Crystal & Theory & Remark & Result \\
\hline
amorphous Si97Al3 oxide & ML-HSE06 hybrid DFT & a learned potential made the glass & predicted E$_g$ (with band tails) 6.26 eV \\
a-Sc$_{0.71}$La$_{0.18}$Si$_{0.11}$O$_x$ & ML-r2SCAN meta-GGA & a learned potential made the glass & predicted E$_g$ (with band tails) 4.11 eV \\
a-Y$_{0.48}$Si$_{0.36}$Al$_{0.16}$O$_x$ & ML-HSE06 hybrid DFT & a learned potential made the glass & predicted E$_g$ (with band tails) 5.58 eV \\
a-Si$_{0.63}$La$_{0.28}$Al$_{0.09}$O$_x$ & ML-HSE06 hybrid DFT & a learned potential made the glass & predicted E$_g$ (with band tails) 5.77 eV \\
a-Li$_{0.47}$Si$_{0.29}$Ti$_{0.24}$O$_x$ & ML-HSE06 hybrid DFT & a learned potential made the glass & predicted E$_g$ (with band tails) 4.46 eV \\
a-Ge–Sb–Se–S (3 at.% Ge, 16 at.% Sb, 64 at.% Se and 17 at.% S) & ML-HSE06 hybrid DFT & a learned potential made the glass & predicted band gap E$_g$ excluding band-tail states 1.80 eV \\
a-La$_{0.68}$Al$_{0.24}$Si$_{0.08}$O$_x$ & ML-HSE06 hybrid DFT & a learned potential made the glass & predicted E$_g$ (with band tails) 5.09 eV \\
a-Si–Sb–Se (26 at.% Si, 28 at.% Sb and 46 at.% Se) & ML-HSE06 hybrid DFT & a learned potential made the glass & predicted band gap E$_g$ excluding band-tail states 1.90 eV \\
amorphous As46Se54 & ML-r2SCAN+D3 & a learned potential made the glass & predicted band gap E$_g$ excluding band-tail states 1.66 eV \\
a-Y$_{0.38}$Ti$_{0.34}$Si$_{0.28}$O$_x$ & ML-HSE06 hybrid DFT & a learned potential made the glass & predicted E$_g$ (with band tails) 4.55 eV \\
a-Si$_{0.65}$Y$_{0.22}$Mg$_{0.13}$O$_x$ & ML-r2SCAN meta-GGA & a learned potential made the glass & predicted E$_g$ (with band tails) 4.65 eV \\
a-As–Sb–Se (47 at.% As, 36 at.% Sb and 17 at.% Se) & ML-HSE06 hybrid DFT & a learned potential made the glass & predicted band gap E$_g$ excluding band-tail states 1.40 eV \\
amorphous As77S23 & ML-r2SCAN+D3 & a learned potential made the glass & predicted band gap E$_g$ excluding band-tail states 1.43 eV \\
a-Ge–Si–S (22 at.% Ge, 12 at.% Si and 66 at.% S) & ML-r2SCAN+D3 & a learned potential made the glass & predicted band gap E$_g$ excluding band-tail states 2.45 eV \\
amorphous Se58Al42 oxynitride with 7% N & ML-HSE06 hybrid DFT & a learned potential made the glass & predicted E$_g$ (with band tails) 4.24 eV \\
a-Ge–Si–As–Se (6 at.% Ge, 19 at.% Si, 39 at.% As and 36 at.% Se) & ML-r2SCAN+D3 & a learned potential made the glass & predicted band gap E$_g$ excluding band-tail states 1.66 eV \\